Surrogate-model predictions

{"compound": "I4/mmm Gd2BiO2(001) on Fm-3m BaTe(100)", "method": "estimated r2SCAN+rVV10", "remark": "this method failed a lab check: work of separation", "interface separation energy [J/m2]": 0.99}
{"compound": "TaB(001) on top of Cu3Sn(021)", "method": "estimated r2SCAN+rVV10", "interface separation energy [J/m2]": 3.63}
{"compound": "Cu3Au(100) on top of TiSi(001)", "method": "estimated r2SCAN+rVV10", "interface separation energy [J/m2]": 3.26}
{"compound": "TaN(10-10) [P-6m2] on top of SrTe(100)", "method": "estimated r2SCAN+rVV10", "remark": "this method failed a lab check: work of separation", "interface separation energy [J/m2]": 0.63}
{"compound": "Fe(110) in contact with W5Si3(101)", "method": "estimated r2SCAN+rVV10", "remark": "this method has passed no lab check, and failed one on pairs that react", "work of interfacial separation per unit area [J/m2]": 4.61}
{"compound": "Cr(110) on top of ZnRh2O4(110)", "method": "estimated r2SCAN+rVV10", "remark": "this method failed a lab check: work of separation", "interface separation energy [J/m2]": 4.63}
{"compound": "TmIn3(111) on top of Ti3AlN(110)", "method": "estimated r2SCAN+rVV10", "interface separation energy [J/m2]": 3.08}
{"compound": "Ba(110) in contact with Ta-terminated tungsten carbide-structured TaN(10−12)", "method": "estimated r2SCAN+rVV10", "remark": "this method has passed no lab check, and failed one on pairs that react", "work of interfacial separation per unit area [J/m2]": 1.9}
{"compound": "YH2(111) on top of Cu3VS4(110)", "method": "estimated r2SCAN+rVV10", "remark": "this method failed a lab check: work of separation", "interface separation energy [J/m2]": 1.11}
{"compound": "PdHg(110) on top of Ti3InN(111)", "method": "estimated r2SCAN+rVV10", "interface separation energy [J/m2]": 2.94}
{"compound": "InTe(100) on top of Fe2B(101)", "method": "estimated r2SCAN+rVV10", "interface separation energy [J/m2]": 1.61}
{"compound": "Ti2O3(11-20) on top of PrBr3(11-20)", "method": "estimated r2SCAN+rVV10", "remark": "this method failed a lab check: work of separation", "interface separation energy [J/m2]": 0.51}
{"compound": "RbO(011) on top of InI(001)", "method": "estimated r2SCAN+rVV10", "interface separation energy [J/m2]": 0.26}
{"compound": "SrBiO3(010) on top of hexagonal MoTe2(0001)", "method": "estimated r2SCAN+rVV10", "interface separation energy [J/m2]": 0.45}
{"compound": "Pd(110) on top of hexagonal CdS(11-20)", "method": "estimated r2SCAN+rVV10", "remark": "this method failed a lab check: work of separation", "interface separation energy [J/m2]": 1.96}
{"compound": "Ca2Al2O5(010) on top of AlN(10-10)", "method": "estimated r2SCAN+rVV10", "interface separation energy [J/m2]": 2.8}
{"compound": "HoTe(100) on top of Cr2AlC(0001)", "method": "estimated r2SCAN+rVV10", "interface separation energy [J/m2]": 2.35}
{"compound": "Au(001) on MoB2(01−12) (rhombohedral MoB2 structure)", "method": "estimated r2SCAN+rVV10", "remark": "this method has passed no lab check, and failed one on pairs that react", "work of interfacial separation per unit area [J/m2]": 2.95}
{"compound": "IrF3(0001) on top of MgPdF6(0001)", "method": "estimated r2SCAN+rVV10", "interface separation energy [J/m2]": 2.4}
{"compound": "PtTe2(0001) on top of MgAl2C2(0001)", "method": "estimated r2SCAN+rVV10", "remark": "this method failed a lab check: work of separation", "interface separation energy [J/m2]": 0.69}
{"compound": "SmRh(110) on top of GeSe(100)", "method": "estimated r2SCAN+rVV10", "remark": "this method failed a lab check: work of separation", "interface separation energy [J/m2]": 1.66}
{"compound": "P6222 TaGe2(0001) on Pa-3 CuS2(100)", "method": "estimated r2SCAN+rVV10", "interface separation energy [J/m2]": 1.68}
{"compound": "CdCl2(0001) on top of hexagonal GaN(0001)A", "method": "estimated r2SCAN+rVV10", "interface separation energy [J/m2]": 0.46}
{"compound": "Pm-3m ZrRh3(111) on R-3m Sb2Te2Se(0001)", "method": "estimated r2SCAN+rVV10", "remark": "this method failed a lab check: work of separation", "interface separation energy [J/m2]": 1.73}